Approximate values from a learned model for known or invented materials (not simulated directly):

crystal, symmetry, theory, predicted band gap [eV]
MgGa2GeN4, Pnma, ML-DD-r2SCANH with spin-orbit coupling, 4.10
Fe2Sn9Te2Se11, P1, ML-HSE, 0.93
RbLiGa2Br8, R-3, ML-HSE, 4.79
SrLaMgTaO6, P3m1, ML-DD-r2SCANH with spin-orbit coupling, 6.62
Si6H10N8O12Ba, C2/c, ML-HSE, 6.26
LaGaTe3, P4/mmm, ML-HSE, 0.00
BeHfGeO5, C2/c, ML-HSE, 5.72
Zn3Si3Ge2SbAs9, I-42d, ML-QSGW, 1.02